# Approximate values from a learned model for materials that may not exist

Q: What does an ML model of a dielectric-dependent hybrid with spin–orbit coupling give for the SrSn$_{0.5}$Ti$_{0.5}$O$_{3}$/BaTi$_{0.5}$Ge$_{0.5}$O$_{3}$ interface on a (001) SrTiO$_{3}$ substrate (remark: this method failed a lab check)?
A: The electron barrier from the first layer into the second is -0.49 eV.

Q: What does ML-DFT (r2SCAN) give for WCo$_{2}$Ta$_{9}$Sc$_{5}$Mg$_{4}$ (No. 55)?
A: The shear modulus is 47.5 GPa.

Q: What does ML-r2SCAN with hybrid band edges give for an a-Y$_{0.9}$La$_{0.1}$O$_{1.5}$/ML WS$_{2}$ stack (remark: a learned potential made the glass; this method failed a lab check)?
A: The electron barrier is 3.15 eV.

Task: estimate the ML-DFT (r2SCAN) result for Ga$_{2}$Ag$_{4}$CaY (No. 166).
Answer: estimated band gap 0.00 eV